Estimated by a model fitted to DFT

film of Sb2Te(0001) on Li2CeN2(0001) | ML-predicted r2SCAN+rVV10 (remark: this method failed a lab check: work of separation) | work of separation: 0.46 J/m²
film of TaN(11-20) (P-62m) on Ru(0001) | ML-predicted r2SCAN+rVV10 | work of separation: 3.13 J/m²
film of Nb2AlC(0001) on Zn(10-10) | ML-predicted r2SCAN+rVV10 | work of separation: 3.57 J/m²
Pcca BiGaO3(100) on R-3c AlF3(01-12) | ML-predicted r2SCAN+rVV10 | work of separation: 1.2 J/m²
film of VIr3(100) on NbIr3(100) | ML-predicted r2SCAN+rVV10 | work of separation: 7.8 J/m²
film of Zr5Al3C(10-10) on SrSnO3(001) | ML-predicted r2SCAN+rVV10 (remark: this method failed a lab check: work of separation) | work of separation: 3.47 J/m²
film of Be(0001) on AgGaSe2(110) | ML-predicted r2SCAN+rVV10 (remark: this method failed a lab check: work of separation) | work of separation: 0.86 J/m²
film of MgCu2(111) on Na(110) | ML-predicted r2SCAN+rVV10 | work of separation: 1.39 J/m²
film of Cu3TaTe4(110) on NaHF2(01-12) | ML-predicted r2SCAN+rVV10 | work of separation: 0.31 J/m²
film of Co2MnAl(100) on Sb2Se3(100) | ML-predicted r2SCAN+rVV10 (remark: this method failed a lab check: work of separation) | work of separation: 2.06 J/m²
film of InAs(110) on Cu2CdGeTe4(001) | ML-predicted r2SCAN+rVV10 | work of separation: 0.47 J/m²
film of Zr3Te(100) on Ni3S2(10-11) | ML-predicted r2SCAN+rVV10 | work of separation: 2.82 J/m²
film of Ag2SeO4(011) on InAs(110) | ML-predicted r2SCAN+rVV10 | work of separation: 0.93 J/m²
Fd-3m LaPt2(110) on Fd-3m C(110) | ML-predicted r2SCAN+rVV10 (remark: this method failed a lab check: work of separation) | work of separation: 3.44 J/m²
film of Ag2GeO3(010) on Na2PtO2(011) | ML-predicted r2SCAN+rVV10 | work of separation: 1.02 J/m²
film of NbAs2(001) on Ti2N(110) | ML-predicted r2SCAN+rVV10 | work of separation: 4.46 J/m²